Machine-learning estimates, not calculations

When TiSi2(010) [Cmcm] on top of InSe(0001) [P-6m2] is calculated with estimated r²SCAN+rVV10 (remark: this method failed a lab check: work of separation), the work of separation W_sep is 1.1 J m⁻².

We ran estimated r²SCAN+rVV10 on TbAs(100) on top of ScB2(0001) and found that its work of separation W_sep is 2.3 J m⁻².